Surrogate-model predictions

## Pm-3m Ni3Si(111) on P63/mmc WS2(0001)
surrogate r2SCAN+rVV10 results
remark: this method failed a lab check: work of separation
work of separation: 0.9 J/m²

## L12 Ni3Si(110) on a tetragonal NbP(001) substrate
surrogate r2SCAN+rVV10 results
work of separation: 5.2 J/m²

## monoclinic As2S3(010) on a tetragonal CdSnP2(110) substrate
surrogate r2SCAN+rVV10 results
work of separation: 0.3 J/m²

## rhombohedral Ba3As2O8(01-12) on a cubic MgAl2O4(110) substrate
surrogate r2SCAN+rVV10 results
work of separation: 1.6 J/m²